Estimates, from a fitted model

# ML-estimated formation enthalpy [eV atom⁻¹]; ML-estimated polycrystalline bulk modulus [GPa]; ML-estimated Young modulus [GPa]
N₂Pr = -1.0 133 177
CeLu₂ = -0.09 35.6 50.1
BCl₃H₁₂O₆ (space group R-3c) = -1.2 15.2 20.9
CdHFO = -1.7 63 63
Cu₁.₇₄₆Au₀.₀₅₄Se = -0.19 78 51
Ni₂S = -0.37 139 137
Ho0.25Nd4.75Ir3 = -0.61 80 60
CrDyZn₃ = -0.25 83 113
KSn₂ (space group C2/m) = -0.27 23.4 28.2
Al₂O₅Sr₂ = -3.4 125 156
Co₃Cs₃Sb₄ = -0.30 22.1 29.4
CHgO₇Y₄ = -3.1 118 118
La₂NiS₄ = -1.9 71 92
Rb2LaSCl3 = -2.3 22.1 30.3
NbS₄Tl₃ = -0.68 23.5 21.3
Fe₂Sb = 0.02 105 84
Mg₂O₁₀STm₂W₂ = -2.9 129 152
FeSn₃ = -0.02 78 109
F₄LiSr = -3.3 52 52
Br₂NNa₅ = -0.9 23.6 34.1
Sr2ZnTe3 = -1.4 35.2 48.5
Br₄Li₂Pd = -1.3 17.4 23.4
Li₈Se₆Si = -1.3 33.9 45.2
Li₈S₆Si = -1.4 40.6 59
InPd₃ = -0.48 157 143
Ag3Ge4 = 0.08 79 69
Ce₆Ge₆O₂₃Si = -3.0 135 149
CaAlGeO4F = -3.1 123 170
BiK₃O₅Ti = -2.2 41.7 54
SnTe2 (space group I-42d) = -0.21 20.3 29.5
Bi₂O₁₃V₄ = -2.1 72 89
Tb2Bi = -0.8 61 80